Predictions of a model fitted to DFT for materials that may not exist:

a-HfO2 with a TiCd metal gate
functional: ML-DFT-r2SCAN
remark: a learned potential made the glass; this method failed a lab check
WF_eff: 3.59 eV

crystalline Tc3Mo on amorphous Al2O3 with 7 O/nm² between them
functional: ML-DFT-r2SCAN
remark: a learned potential made the glass; this method failed a lab check
WF_eff: 5.25 eV

a-Al2O3 with a crystalline HfTa metal gate
functional: ML-DFT-r2SCAN
remark: a learned potential made the glass; this method failed a lab check
WF_eff: 3.71 eV

a-ZrO2 with a TiTl metal gate
functional: ML-DFT-r2SCAN
remark: a learned potential made the glass; this method failed a lab check
WF_eff: 3.80 eV

a-HfSiO4 with a crystalline TaZrC2 metal gate
functional: ML-DFT-r2SCAN
remark: a learned potential made the glass; this method failed a lab check
WF_eff: 4.19 eV

a-ZrO2 with a Bi3Hf metal gate
functional: ML-DFT-r2SCAN
remark: a learned potential made the glass; this method failed a lab check
WF_eff: 3.89 eV

a-Al2O3 with a Ti3Pt metal gate
functional: ML-DFT-r2SCAN
remark: a learned potential made the glass; this method failed a lab check
WF_eff: 3.81 eV

a-Al2O3 with a Cu3Ni metal gate
functional: ML-DFT-r2SCAN
remark: a learned potential made the glass; this method failed a lab check
WF_eff: 4.24 eV

a-ZrO2 with a Ti3Re metal gate, with 7 O/nm² at the interface
functional: ML-DFT-r2SCAN
remark: a learned potential made the glass; this method failed a lab check
WF_eff: 3.67 eV

crystalline W3ZrC4 on amorphous SiO2
functional: ML-DFT-r2SCAN
remark: a learned potential made the glass; this method failed a lab check
WF_eff: 4.04 eV

a-Al2O3 with a crystalline Hf3Re metal gate, with 7 O/nm² at the interface
functional: ML-DFT-r2SCAN
remark: a learned potential made the glass; this method failed a lab check
WF_eff: 3.37 eV

a-ZrO2 with a Sc3Ti metal gate
functional: ML-DFT-r2SCAN
remark: a learned potential made the glass; this method failed a lab check
WF_eff: 3.60 eV

a-HfSiO4 with a crystalline NbWC2 metal gate
functional: ML-DFT-r2SCAN
remark: a learned potential made the glass; this method failed a lab check
WF_eff: 4.45 eV

GaOs on amorphous HfO2 with 2 O/nm² between them
functional: ML-DFT-r2SCAN
remark: a learned potential made the glass; this method failed a lab check
WF_eff: 4.40 eV

a-Al2O3 with a largely disordered Sc3Ir metal gate
functional: ML-DFT-r2SCAN
remark: a learned potential made the glass; this method failed a lab check
WF_eff: 3.38 eV

Ga3La on amorphous SiO2
functional: ML-DFT-r2SCAN
remark: a learned potential made the glass; this method failed a lab check
WF_eff: 3.29 eV

crystalline NbTiN2 on amorphous HfO2 with 4.5 O/nm² between them
functional: ML-DFT-r2SCAN
remark: a learned potential made the glass; this method failed a lab check
WF_eff: 4.90 eV

crystalline LaBaN2 on amorphous ZrO2 with 2 O/nm² between them
functional: ML-DFT-r2SCAN
remark: a learned potential made the glass; this method failed a lab check
WF_eff: 3.60 eV

crystalline BiTiN2 on amorphous ZrO2 with 2 O/nm² between them
functional: ML-DFT-r2SCAN
remark: a learned potential made the glass; this method failed a lab check
WF_eff: 4.18 eV

a-ZrO2 with a Ni3Au metal gate
functional: ML-DFT-r2SCAN
remark: a learned potential made the glass; this method failed a lab check
WF_eff: 4.46 eV

a-ZrO2 with a largely disordered AuTi metal gate
functional: ML-DFT-r2SCAN
remark: a learned potential made the glass; this method failed a lab check
WF_eff: 3.81 eV

Co3W on amorphous HfSiO4
functional: ML-DFT-r2SCAN
remark: a learned potential made the glass; this method failed a lab check
WF_eff: 4.43 eV

a-ZrO2 with a WY metal gate
functional: ML-DFT-r2SCAN
remark: a learned potential made the glass; this method failed a lab check
WF_eff: 3.55 eV

a-ZrO2 with a Nb3Be metal gate
functional: ML-DFT-r2SCAN
remark: a learned potential made the glass; this method failed a lab check
WF_eff: 3.92 eV

W3Ir on amorphous HfSiO4
functional: ML-DFT-r2SCAN
remark: a learned potential made the glass; this method failed a lab check
WF_eff: 4.39 eV

crystalline Cu3Pd on amorphous HfO2
functional: ML-DFT-r2SCAN
remark: a learned potential made the glass; this method failed a lab check
WF_eff: 4.61 eV

a-HfO2 with a crystalline WTaN2 metal gate, with 4.5 O/nm² at the interface
functional: ML-DFT-r2SCAN
remark: a learned potential made the glass; this method failed a lab check
WF_eff: 4.66 eV

a-ZrO2 with a Sc3Sn metal gate
functional: ML-DFT-r2SCAN
remark: a learned potential made the glass; this method failed a lab check
WF_eff: 3.58 eV

a-ZrO2 with a ZnNi metal gate
functional: ML-DFT-r2SCAN
remark: a learned potential made the glass; this method failed a lab check
WF_eff: 3.95 eV

a-ZrO2 with a LaZr metal gate
functional: ML-DFT-r2SCAN
remark: a learned potential made the glass; this method failed a lab check
WF_eff: 3.59 eV

crystalline Ir3SbN4 on amorphous ZrO2
functional: ML-DFT-r2SCAN
remark: a learned potential made the glass; this method failed a lab check
WF_eff: 4.41 eV

a-Al2O3 with a Sr3Ir metal gate, with 2 O/nm² at the interface
functional: ML-DFT-r2SCAN
remark: a learned potential made the glass; this method failed a lab check
WF_eff: 3.14 eV